Rough figures, taken from calculations and perturbed at random

crystal & symmetry & system & method & remark & result \\
\hline
4H-SiC & - & boron–silicon complex (B_C–Si_C) & approximate HSE06 & - & binding energy (positive if they attract) (B_C(0) + Si_C(0) → B_C–Si_C(0)) 0.63 eV \\
rutile SnO₂ & - & migration of the Y_Sn–Vac_Sn pair, 5- charge state & approximate r²SCAN & r2SCAN's barrier changed by -0.40 eV from the smaller supercell to the larger, so it may not be converged in the cell's size; The guest and the vacancy have formal charges of one sign, so they may repel, and be kept together only by the definition & migration barrier (in all three dimensions) 2.29 eV \\
monoclinic HfO₂ & P2₁/c, monoclinic & barium–niobium complex (Ba_Hf–Nb_Hf) & approximate HSE06 & the host may rearrange around Ba_Hf–Nb_Hf(+2); a lower state of Ba_Hf–Nb_Hf(+2) may be missing; the host may rearrange around Ba_Hf–Nb_Hf(+1) & transition level above valence band (+2/+1) 0.58 eV \\
α-GaN & - & cadmium–zinc complex (Cd_Ga–Zn_Ga) & approximate HSE06 & - & transition level above valence band (0/-1) 0.6 eV \\
diamond cubic Si & - & nitrogen–tin complex (N_Si–Sn_Si) & approximate HSE06 & - & binding energy (positive if they attract) (between neutral defects) -0.25 eV \\
2H-AlN & - & yttrium–nitrogen complex (Y_Al–Nᵢ) & approximate HSE06 & - & binding energy (positive if they attract) (Y_Al(0) + N_i(+2) → Y_Al–N_i(+2)) -0.03 eV \\
HfZrO4 & Pc & F on O's site next to interstitial H, an ordered alloy & approximate HSE06 & - & transition level below conduction band (+2/0) 1.83 eV \\
θ-Al₂O₃ & - & interstitial sodium diffusion, 1+ charge state & approximate HSE06 & - & migration barrier (along [0 1 0]) 0.26 eV \\
β-Ga₂O₃ & C2/m, monoclinic & chlorine–magnesium complex (Cl_O–Mg_Ga) & approximate HSE06 & - & binding energy (positive if they attract) (Cl_O(+1) + Mg_Ga(-1) → Cl_O–Mg_Ga(0)) 0.81 eV \\
zinc-blende InP & - & nitrogen–tin complex (N_P–Sn_In) & approximate HSE06 & - & binding energy (positive if they attract) (N_P(0) + Sn_In(+1) → N_P–Sn_In(+1)) -0.47 eV \\
α-quartz SiO₂ & - & interstitial tin diffusion, 2+ charge state & approximate r²SCAN & The lowest form's or the saddle's largest moves, in the smaller cell and then in HSE06, add up to over 0.8 Å, so HSE06's value is less sure & migration barrier (along [0 0 1]) 0.39 eV \\